Surrogate-model predictions

ML-r2SCAN+rVV10 gives Pd (111) grown on ZrS2 (0001) (remark: this method failed a lab check: work of separation) an interfacial work of separation of 1.51 J/m^2.